# Properties predicted by machine learning for possibly hypothetical materials

With ML-DFT (r2SCAN), we obtain for the Si(111)–Ti2N interface an interface energy of 1.08 J/m².
Calculations on Au(111)/1L-GeSe with ML-r2SCAN+rVV10 with HSE06 band edges (remark: this method failed a lab check) yield an electron barrier of 1.18 eV.
With ML-DFT (r2SCAN), we obtain for a-Ni47Ta13B40 (at.%) (remark: a learned potential made the glass; the modulus is about 15% above a fully relaxed glass's) a Young's modulus of 200 GPa.
Calculations on LaThFe4Ge3Si (Amm2) with ML-DFT (r2SCAN) yield an estimated band gap of 0.00 eV.
Calculations on the CdS(0001)–RuB2 interface with ML-r2SCAN with HSE06 band edges (remark: this method failed a lab check) yield an electron barrier of 0.02 eV.
Calculations on a vacant tin site in Al3Zn6GaSn3Te18 (P2_12_12) with ML-hybrid DFT (HSE06) (remark: further charges may be stable) yield a transition level above valence band (0/-1) of 0.73 eV.
Calculations on the GaSb/In0.5Al0.5As heterojunction, coherently strained to (001)-oriented InP with ML-HSE06 with spin–orbit coupling (remark: this method failed a lab check) yield an electron barrier from the first layer into the second of -0.38 eV.
Calculations on Ca6InSi2 (Immm) with ML-DFT (r2SCAN) yield a bulk modulus of 34.5 GPa.